These calculated values have been blurred a little, so none is exact.

Using approximate HSE06, we find that the ε(-/2-) − Ev for the As-vacancy pair (As_Si–Va_Ge) in zinc-blende SiGe (an ordered alloy) (remark: As_Si–v_Ge(-1) can rearrange into a lower defect; As_Si–v_Ge(-2) can rearrange into a lower defect) is about 0.87 eV.
At the approximate HSE06 level, the ε(+/0) − Ev for the Lu-Sn pair (Lu_Hf–Sn_Hf) in monoclinic hafnium oxide is -0.18 eV.
The approximate HSE06 number for the ε(-/2-) − Ev of Cl on O's site next to Nb on Zr's site in monoclinic ZrO2 (P21/c) is 5.75 eV.
The ε(+/-) − Ev for the vacancy-H pair (Va_Zn–Hᵢ) in zinc selenide (remark: the host may rearrange around v_Zn–H_i(+1)), according to approximate HSE06, is about 0.06 eV.
Question: For the Ga-In pair (Ga_As–In_Ga) in gallium arsenide, what is the ε(-/2-) − Ev in approximate r2SCAN? Answer: about 0.18 eV.
The ε(0/3-) − Ev that approximate HSE06 assigns to the N-vacancy pair (N_O–Va_Y) in cubic yttrium oxide (Ia3̄) is 3.00 eV.
Approximate PBE0 | La on Hf's site next to Ta on Hf's site in monoclinic HfO2 (P21/c) (remark: the host may rearrange around La_Hf–Ta_Hf(+2)) | ε(2+/+) − Ev | about 0.8 eV
Checked the approximate HSE06 ε(3+/+) − Ev for the N-F pair (N_O–Fᵢ) in bixbyite indium oxide (Ia3̄) (remark: N_O–F_i(+3) can rearrange into a lower defect; N_O–F_i(+3) is lower with its parts further apart; N_O–F_i(+1) can rearrange into a lower defect; the host may rearrange around N_O–F_i(+1); N_O–F_i can rearrange into a lower defect) and got about 0.99 eV.
In the case of the vacancy-H pair (Va_B–Hᵢ) in zinc-blende boron nitride, the ε(-/2-) − Ev from approximate PBE0 is 2.73 eV.
For the ε(+/0) − Ev of the As–vacancy pair (E center) (As_Si–Va_Si) in silicon, approximate r2SCAN yields 0.10 eV.
Here the ε(3+/2+) − Ev for N on O's site next to N on O's site in α-quartz SiO2 (P3221) (remark: the host may rearrange around N_O–N_O(+3); N_O–N_O(+3) may not be converged; the host may rearrange around N_O–N_O(+2)) is given by approximate r2SCAN as 0.5 eV.
Q: What is the approximate PBE0 ε(3+/2+) − Ev for the N-Si pair (N_O–Si_Sc) in cubic scandium oxide? A: 2.62 eV.
With exchange and correlation described by approximate r2SCAN, the ε(3+/2+) − Ev for the Y-N pair (Y_Al–Nᵢ) in aluminum nitride is about -0.3 eV.
For the ε(0/2-) − Ev of a vacant O site in hafnon (hafnium silicate), approximate PBE0 yields 6.89 eV.
System: C on O's site next to S on O's site in α-quartz SiO2 (P3221) (remark: C_O–S_O(-1) has rearranged away from the named sites; C_O–S_O(-2) has rearranged away from the named sites); functional: approximate r2SCAN; ε(-/2-) − Ev: about 4.10 eV.
Density functional theory with approximate HSE06 puts the ε(3+/2+) − Ev for the Sc-vacancy pair (Sc_Ga–Va_N) in gallium nitride at 0.2 eV.
The approximate HSE06 ε(+/0) − Ev for As on Ge's site next to C on Ge's site in diamond-cubic Ge (Fd-3m) is 0.11 eV.
